Machine-learning estimates, not calculations

With surrogate r2SCAN+rVV10, we obtain for hexagonal MoN(10-11) deposited on hexagonal Cr2AlC(0001) a work of separation of 4.5 J/m².